Estimated by a model fitted to DFT

| compound | space group | case | functional | remark | result |
|---|---|---|---|---|---|
| 4H-SiC | - | complex formed by a vanadium atom occupying a Si lattice site and an In atom occupying a Si lattice site | surrogate HSE06 | shallow levels aren't counted | ε(0/1-) − E_v 1.59 eV |
| β-Ga2O3 | C2/m | Ti in place of one Ga atom beside a La atom occupying a Ga site | ML-HSE06 | shallow levels aren't counted | thermodynamic charge transition level (+2/+1) from the valence band 0.3 eV |
| rutile GeO2 | P42/mnm | Li_Ge-Zn_Ge complex | estimated HSE06 | shallow levels aren't counted | position of the -3/-4 level above the VBM 2.38 eV |
| c-Si | - | Au_Si-Cl_i pair | estimated HSE06 | shallow levels aren't counted | 0/-1 level, VBM-referenced 0.88 eV |
| rock-salt MgO | - | Hf on the Mg sublattice next to As occupying one O site | estimated HSE06 | shallow levels aren't counted | transition level above valence band (+1/0) 5.78 eV |
| wurtzite AlN | - | complex of Se at a site normally held by N and Y at a site normally held by Al at nearest-neighbour separation | ML-predicted HSE06 | shallow levels aren't counted | thermodynamic charge transition level (0/-1) from the valence band 5.55 eV |
| In0.5Ga0.5As, with In and Ga in alternate (001) planes (the real alloy is mostly random) | - | Cu_In-Li_Ga complex | ML-estimated HSE06 | shallow levels aren't counted | ε(-1/-2) referenced to the valence band edge 0.3 eV |
| low quartz (SiO2) | - | Sn on Si's site next to Sn on Si's site | estimated HSE06 | shallow levels aren't counted | 0/-1 level, VBM-referenced 5.94 eV |
| beta-Si3N4 | P63/m | C_N-C_Si complex | surrogate HSE06 | shallow levels aren't counted | ε(+2/+1) above the valence band maximum 0.46 eV |
| rutile TiO2 | - | In replacing a Ti atom paired with Re substituting for Ti | estimated HSE06 | shallow levels aren't counted | (+1/0) level measured from the valence band maximum 2.54 eV |
| Hf0.5Zr0.5O2 in hafnia's polar orthorhombic form, with Hf and Zr in alternate (001) planes | - | first-neighbour pair formed by an interstitial Cr atom and a single C atom replacing O | surrogate HSE06 | shallow levels aren't counted | thermodynamic -2/-3 level above the valence band 5.37 eV |
| wurtzite GaN | - | Ga interstitial beside C substituting for Ga | surrogate HSE06 | shallow levels aren't counted | +2/+1 level relative to the VBM 2.48 eV |
| rutile SnO2 | - | substitutional silver on the tin sublattice paired with calcium on the tin site | ML-estimated HSE06 | shallow levels aren't counted | -3/-4 level, VBM-referenced 2.47 eV |
| cubic Y2O3 | - | Sc on Y's site next to Zr on Y's site | ML-HSE06 | shallow levels aren't counted | E(-1/-2) − E_VBM 5.58 eV |
| 2H-MoS2 | P63/mmc | single P atom replacing S adjacent to the O_i defect | ML-predicted HSE06 | shallow levels aren't counted | transition level above valence band (0/-1) 0.19 eV |
| monoclinic ZrO2 | - | B on Zr's site next to interstitial O | ML-predicted HSE06 | shallow levels aren't counted | ε(-1/-3) referenced to the valence band edge 2.62 eV |